The ML-estimated lattice constant a exhibited by SrSiRu (P4/nmm) is 0.4034 nm.